Within ML-hybrid DFT (HSE06), Ta2VPtSn2 (I-42d) is found to have a predicted minimum direct band gap with spin-orbit coupling of 0.99 eV.
CdIr2 (I4122, no. 98) was studied in ML-r²SCAN+rVV10 and r²SCAN, where its largest longitudinal piezoelectric stress constant equals 0.29 C m⁻².
Zn2Mg3Rh4Al (P-4m2) was studied in ML-DFT (r2SCAN), where its 650 nm reflectance equals 60.5 %.
Within ML-r²SCAN shifted to the HSE06 gap, CaAl2SiO6 (Cc) is found to have an index of refraction at 589 nm of 1.72.
Within ML-r²SCAN+rVV10, NiScAlS4 (P4122, no. 91) is found to have a phonon contribution to the Helmholtz free energy (T = 100 K) of 44.3 meV/atom.
Au3S4 (P-1, no. 2) was studied in ML-DFT (r2SCAN), where its Im ε_inter at ħω = 0.75 eV equals 5.3.
LiCa2PuF8 (I4/mmm, no. 139) was studied in ML-r²SCAN+U, where its density ρ equals 5.06 g/cc.
Within ML-r²SCAN+rVV10, Ba2GaBi2 (Immm) is found to have an elastic modulus c44 of 12.5 GPa.